Output of a DFT surrogate for materials that may not exist (not first-principles results).

With ML-r2SCAN, we obtain for YAu₄Ge₂ (Cmmm, orthorhombic) a lowest Drude plasma frequency of 5.30 eV. Calculations on Co₅Cu₆ (Immm, orthorhombic) with ML-r2SCAN yield a lowest Drude plasma frequency of 5.34 eV. With ML-r2SCAN, we obtain for Sr₅Rh₄ (C2/m, monoclinic) a lowest Drude plasma frequency of 1.60 eV. With ML-r2SCAN, we obtain for Sc₂PdC₃ (P6/mmm, hexagonal) a lowest Drude plasma frequency of 2.91 eV. With ML-r2SCAN+rVV10, we obtain for Sr₂GeAsSb (P2₁/m, monoclinic) a lowest Drude plasma frequency of 0.63 eV. Calculations on Mg2AgFe (P4mm) with ML-r2SCAN yield a lowest Drude plasma frequency of 4.72 eV. Calculations on Y₂AuGe₃ (Fmmm, orthorhombic) with ML-r2SCAN yield a lowest Drude plasma frequency of 2.83 eV. Calculations on WMnNi₆ (P4/mmm, tetragonal) with ML-r2SCAN yield a lowest Drude plasma frequency of 1.47 eV. Calculations on AgIr₃La₂ (P4/mmm, tetragonal) with ML-r2SCAN yield a lowest Drude plasma frequency of 3.09 eV. Calculations on La6ZnSn2 (Immm) with ML-r2SCAN yield a lowest Drude plasma frequency of 1.27 eV. With ML-r2SCAN, we obtain for CaPd₂Si₂ (I4/mmm, tetragonal) a lowest Drude plasma frequency of 5.10 eV. Calculations on Y₂FeAu₃In₄ (P4̄m2, tetragonal) with ML-r2SCAN yield a lowest Drude plasma frequency of 2.13 eV. Calculations on YSc3Fe8 (I41/acd) with ML-r2SCAN yield a lowest Drude plasma frequency of 2.12 eV. Calculations on ScInTe₂ (R3̄m, rhombohedral) with ML-r2SCAN yield a lowest Drude plasma frequency of 0.60 eV. With ML-r2SCAN, we obtain for ScMnSb₂ (P4/nmm, tetragonal) a lowest Drude plasma frequency of 1.45 eV. With ML-r2SCAN, we obtain for NdCoGa (Pnma, orthorhombic) a lowest Drude plasma frequency of 1.54 eV.